Surrogate-model predictions

compound; symmetry; system; functional; remark; result
monoclinic HfO2; P21/c, #14; Ba-N pair (Ba_Hf–N_i); estimated HSE06; -; binding energy of the complex (energy cost of separating the pair) for neutral defects 3.23 eV
wurtzite GaN; -; Ta-H pair (Ta_Ga–H_i); ML-estimated HSE06; shallow levels aren't counted; ε(1+/0) − Ev 2.78 eV
sapphire (Al2O3); -; Ca-Fe pair (Ca_Al–Fe_Al); ML-HSE06; shallow levels aren't counted; ε(2+/1+) − Ev 0.24 eV
3C-SiC; F-43m; Sn on C's site next to a vacancy of C; surrogate HSE06; -; binding energy of the complex (energy cost of separating the pair) for EF at midgap 1.91 eV